Estimates for ideal, clean interfaces

tetragonal Ta2Ni(211)/D03 Fe3Si(100) interface by ML-estimated r²SCAN+rVV10 -> work of separation 5.3 J/m²
P42/mnm CoGa3(111) on Pmmn Cu3Al(100) by ML-estimated r²SCAN+rVV10 -> work of separation 2.4 J/m²
Ba(110)/orthorhombic perovskite-type LaGaO3(010) stack by ML-estimated r²SCAN+rVV10 (remark: this method failed a lab check: a work of adhesion's change between two substrates) -> work of separation 2.9 J/m²
β-BeO2H2(011)/cubic GaP(100) interface by ML-estimated r²SCAN+rVV10 -> work of separation 0.5 J/m²
I4/mmm MoSi2(001) on I4/mcm Hf2Si(101) by ML-estimated r²SCAN+rVV10 -> work of separation 3.8 J/m²
tetragonal CuAu(101)/orthorhombic AuSn4(001) interface by ML-estimated r²SCAN+rVV10 -> work of separation 1.6 J/m²
hexagonal WC(11-20)/cubic Rb2PtCl6(110) interface by ML-estimated r²SCAN+rVV10 (remark: this method failed a lab check: work of separation) -> work of separation 1.2 J/m²
Sr(001) on TiSi(110) (FeB structure) by ML-estimated r²SCAN+rVV10 (remark: this method has passed no lab check, and failed one on pairs that react) -> work of separation 1.5 J/m²